Machine-learning estimates for possibly hypothetical materials (not first-principles results).

We ran ML-r2SCAN with HSE06 band edges on Zn on Ge's site in CdGe2 (space group P43212) (in the growth that favours it most) (remark: further charges may be stable) and found that its formation energy with the Fermi level at midgap is 0.76 eV.

When C17H14N2O (space group P-1) is calculated with ML-r2SCAN+rVV10, the formation energy from the elements is -0.04 eV per atom.

When BaHg2O3 (space group Cmc21) is calculated with ML-r2SCAN, quasi-harmonic to first order, the direction-averaged linear expansion coefficient α_L(300 K) computed with the r2SCAN functional is 9.2 ×10⁻⁶ K⁻¹.

We ran ML-r2SCAN with HSE06 band edges on Sc on CdSe(10-10) (remark: this method failed a lab check) and found that its φ_Bn is -0.38 eV.

We ran ML-r²SCAN on S-doped hcp-Co at 450 K and found that its grain boundary segregation free energy is -0.99 eV.

We ran ML-r²SCAN on Ti2Zn6Ga8Ni7 (space group Pbam) and found that its bulk modulus is 136 GPa.

We ran ML-r²SCAN on the Be3InSi2GeN7(001) surface (space group Amm2) and found that its IP is 5.42 eV.

We ran ML-r2SCAN0 on RbGdF4 (space group P4/mmm) (remark: without LO-TO splitting) and found that its highest phonon wavenumber at q = 0 (without LO–TO splitting) is 412 cm⁻¹.